Estimates for ideal, clean interfaces

Ir(111) (Fm-3m)/Ti2N(210) (P42/mnm) junction by ML-r2SCAN+rVV10 => work of separation 5.3 J/m²
Pn-3m SiC2N4(100) on P-31m CdAs2O6(10-10) by ML-r2SCAN+rVV10 => work of separation 1.5 J/m²
Ti2N(111) (P42/mnm)/RbHoO2(10-11) (R-3m) junction by ML-r2SCAN+rVV10 (remark: this method failed a lab check: work of separation) => work of separation 0.9 J/m²
Al(111)/HfSi(111) (FeB structure) interface by ML-r2SCAN+rVV10 (remark: this method has passed no lab check, and failed one on pairs that react) => work of separation 2.3 J/m²
YB6(111) (Pm-3m)/Ca2Al2O5(010) (Ima2) junction by ML-r2SCAN+rVV10 (remark: this method failed a lab check: work of separation) => work of separation 1.4 J/m²
TiSi(110) (Pnma)/HfSiO4(110) (I41/amd) junction by ML-r2SCAN+rVV10 (remark: this method failed a lab check: work of separation) => work of separation 0.9 J/m²
NbN(10-10) (P-6m2)/Nb6C5(11-1) (C2/m) junction by ML-r2SCAN+rVV10 => work of separation 2.6 J/m²
HfTe3(001) (P21/m)/LaTe(100) (Fm-3m) junction by ML-r2SCAN+rVV10 => work of separation 1.3 J/m²
TmMg(110) (Pm-3m)/LiRhO2(0001) (R-3m) junction by ML-r2SCAN+rVV10 (remark: this method failed a lab check: work of separation) => work of separation 2.5 J/m²
PrMg2(111) (Fd-3m)/ThN(111) (Fm-3m) junction by ML-r2SCAN+rVV10 => work of separation 2.4 J/m²
ZrSiSe(001) (P4/nmm)/AgBr(100) (Fm-3m) junction by ML-r2SCAN+rVV10 (remark: this method failed a lab check: work of separation) => work of separation 0.4 J/m²
Ni2In3(01-11) (P-3m1)/Ni3P(110) (I-4) junction by ML-r2SCAN+rVV10 => work of separation 2.7 J/m²
P4/mbm Ta3B2(100) on I-42d AgGaS2(110) by ML-r2SCAN+rVV10 (remark: this method failed a lab check: work of separation) => work of separation 2.7 J/m²
Pm-3n Nb3Ge(100) on Im-3m Cs(110) by ML-r2SCAN+rVV10 => work of separation 0.9 J/m²
P-3m1 HfS2(0001) on R-3m Bi2GeTe4(0001) by ML-r2SCAN+rVV10 => work of separation 0.2 J/m²
I4/mmm NbPd3(112) on Fm-3m Rb2S(111) by ML-r2SCAN+rVV10 (remark: this method failed a lab check: work of separation) => work of separation 0.6 J/m²
P63/mmc Ta4AlC3(0001) on Pm-3m Cu3Au(110) by ML-r2SCAN+rVV10 => work of separation 3.8 J/m²
Pt(110) (Fm-3m)/Sc2O3(110) (Ia-3) junction by ML-r2SCAN+rVV10 (remark: this method failed a lab check: work of separation) => work of separation 1.8 J/m²
Pm-3m Na3OCl(100) on I4/mmm Ba2HfS4(001) by ML-r2SCAN+rVV10 => work of separation 0.6 J/m²
Tl(0001)/TiSi(001) (FeB structure) interface by ML-r2SCAN+rVV10 (remark: this method has passed no lab check, and failed one on pairs that react) => work of separation 1.3 J/m²
Pd4Se(001) (P-421c)/CoSi2(110) (Fm-3m) junction by ML-r2SCAN+rVV10 => work of separation 3.9 J/m²
PtGe2(110) (Pnnm)/TiB(001) (Pnma) junction by ML-r2SCAN+rVV10 => work of separation 3.2 J/m²
YNi2(110) (Fd-3m)/PtCoO2(0001) (R-3m) junction by ML-r2SCAN+rVV10 => work of separation 5.7 J/m²
P63/mmc Ru(0001) on R-3c GaF3(01-12) by ML-r2SCAN+rVV10 (remark: this method failed a lab check: work of separation) => work of separation 0.7 J/m²
TiB(001) (Pnma)/BiCuS2(001) (Pnma) junction by ML-r2SCAN+rVV10 (remark: this method failed a lab check: work of separation) => work of separation 3.3 J/m²
Pm-3n Nb3Sn(100) on C2/m CoGe(001) by ML-r2SCAN+rVV10 => work of separation 4.3 J/m²
Ca(001)/MgSiN2(100) (β-NaFeO2 structure) interface by ML-r2SCAN+rVV10 (remark: this method failed its lab check) => work of separation 1.8 J/m²
YB2(10-11) (P6/mmm)/Al(110) (Fm-3m) junction by ML-r2SCAN+rVV10 => work of separation 2.4 J/m²
Cu2CdGeTe4(110) (I-42m)/NdN(100) (Fm-3m) junction by ML-r2SCAN+rVV10 => work of separation 1 J/m²
CuAu(101)/TaSi2(10−11) (C40 structure) interface by ML-r2SCAN+rVV10 (remark: this method has passed no lab check, and failed one on pairs that react) => work of separation 2.8 J/m²
R32 Ni3Se2(01-12) on C2/m Ga2O3(100) by ML-r2SCAN+rVV10 (remark: this method failed a lab check: work of separation) => work of separation 0.3 J/m²
CuAu(001) (P4/mmm)/RbDyS2(10-11) (R-3m) junction by ML-r2SCAN+rVV10 (remark: this method failed a lab check: work of separation) => work of separation 1.2 J/m²